# Learned estimates of DFT results for real and hypothetical materials

Calculations on Na2SnGeP2 [No. 156] with ML-r²SCAN+rVV10 yield an estimated least direct gap with spin-orbit coupling of 1.25 eV.
With ML-r2SCAN meta-GGA, we obtain for Gd3Ge2O8Cl [No. 143] (at 300 K) a lattice thermal conductivity of 1.48 W/(m K).
With ML-r2SCAN meta-GGA, we obtain for LaPrC4N2O12 [No. 1] a volume of 12.6 Å³ per atom.
Calculations on the interface between ruthenium(0001) and carbon(111) (diamond structure) with ML-r²SCAN+rVV10 (remark: this method failed a lab check) yield a contact angle of 99 degrees.